# A fitted model's guesses for real and hypothetical materials

When the (130) surface of Sc6Ni5Ge in Cmmm is calculated with ML-RPBE, the ΔE_H (RPBE) is -0.75 eV.

When the Ba21Y3In16Si8Ge8(001) surface in P4/nmm is calculated with ML-BEEF-vdW, on RPBE's structures, the energy of adsorption E_ad of sulfur at the BEEF-vdW level is -2.06 eV.

When the Ba2Ge3(103) surface in Cmcm is calculated with ML-RPBE, the ΔE_H (RPBE) is 0.00 eV.

When the SrMgAg(101) surface in Pnma is calculated with ML-r²SCAN, the energy of hydrogen adsorption with the regularized-restored SCAN (r²SCAN) functional is -0.58 eV.

We ran an ML model of the study of adsorption in HSE06 (starting from r²SCAN's structures) on the Th4AuCu3(001) surface in Pmm2 and found that its HSE06 adsorption energy of H is -0.72 eV.

When the Hf3Fe5CoSiGe4(103) surface in I4mm is calculated with ML-RPBE, the RPBE E_ad(CO) is -1.81 eV.

We ran an ML model of the study of adsorption in HSE06+D4 (starting from r²SCAN's structures) on the BiHg4GaS6(10-1) surface in C2 and found that its adsorption energy E_ads of CO calculated using HSE06 with the D4 dispersion correction is -0.32 eV.

We ran ML-RPBE on the Te3Ca(001) surface in P42/n and found that its ΔE_C (RPBE) is 4.35 eV.

We ran an ML model of the study of adsorption in HSE06 (starting from r²SCAN's structures) on the (010) surface of CaTbGe3 in Pmmn and found that its HSE06 adsorption energy of H is -0.03 eV.

We ran ML-RPBE on the La3NiSn2(112) surface in Pnma and found that its RPBE E_ad(OH) is -2.06 eV.

When the (001) surface of YCo2Ge in Pmma is calculated with ML-r²SCAN, the energy of hydrogen adsorption with the regularized-restored SCAN (r²SCAN) functional is -0.38 eV.

When the (101) surface of CaAg3 in I-4m2 is calculated with an ML model of the study of adsorption in HSE06+D4 (starting from r²SCAN's structures), the H adsorption energy (HSE06+D4) is -0.31 eV.

When the MgAuS(100) surface in F-43m is calculated with an ML model of the study of adsorption in HSE06 (starting from r²SCAN's structures), the HSE06 adsorption energy of H is -0.13 eV.

We ran an ML model of the study of adsorption in HSE06 (starting from r²SCAN's structures) on the Co4Ge3S5(010) surface in Pca21 and found that its HSE06 adsorption energy of H is -0.29 eV.

We ran an ML model of the study of adsorption in HSE06 (starting from r²SCAN+rVV10's structures) on the FrPdTe(001) surface in Cmce and found that its CO adsorption energy (HSE06) is -0.34 eV.

When the TiGeO4(100) surface in I41/a is calculated with ML-RPBE, the ΔE_O (RPBE) is 3.11 eV.

When the TmTh2Ta6Re8Si10(100) surface in I4mm is calculated with ML-RPBE, the ΔE_N (RPBE) is -1.84 eV.

When the MnPdAs6(001) surface in C2/m is calculated with an ML model of the study of adsorption in HSE06+D4 (starting from r²SCAN+rVV10's structures), the adsorption energy E_ads of CO calculated using HSE06 with the D4 dispersion correction is -0.60 eV.

We ran ML-r²SCAN on the Ir2PdZn8(110) surface in Immm and found that its energy of fluorine adsorption with the regularized-restored SCAN (r²SCAN) functional is -0.88 eV.

When the MgIrAl5(001) surface in P4/mmm is calculated with ML-RPBE, the ΔE_H (RPBE) is -0.19 eV.

We ran ML-RPBE on the La3Hf4N3(10-10) surface in P3 and found that its ΔE_Cl (RPBE) is -2.94 eV.

We ran an ML model of the study of adsorption in HSE06+D4 (starting from r²SCAN+rVV10's structures) on the AlSb2Pt(01-12) surface in P3121 and found that its Cl adsorption energy (HSE06+D4) is -1.36 eV.

When the (110) surface of GdBiCr2O6 in Pmn21 is calculated with an ML model of the study of adsorption in HSE06 (starting from r²SCAN's structures), the HSE06 adsorption energy of F is -0.76 eV.

We ran an ML model of the study of adsorption in HSE06+D4 (starting from r²SCAN+rVV10's structures) on the (10-1) surface plane of lithium metathiogermanate (Li2GeS3) in Cc and found that its adsorption energy E_ads of CO calculated using HSE06 with the D4 dispersion correction is -0.38 eV.